Neural-network predictions for real and hypothetical materials (not first-principles results).

compound; symmetry; functional; electrical resistivity times electron mean free path (ρ·λ) for transport along the best axis [×10⁻¹⁶ Ω m²]
Au₄CuFe; No. 123; ML-r²SCAN; 9.3